## Mo3Ir4Pt4Rh (Imm2)
ML-DFT (r2SCAN) results
plasma frequency: 4.66 eV

## Mg3Zn3Ga4Ag2 (P3m1)
ML-DFT (r2SCAN) results
plasma frequency: 5.85 eV

## CaY2Ru2 (P4/mbm)
ML-DFT (r2SCAN) results
plasma frequency: 2.53 eV

## Ba3Ag4Pd4 (P63mc)
ML-DFT (r2SCAN) results
plasma frequency: 2.42 eV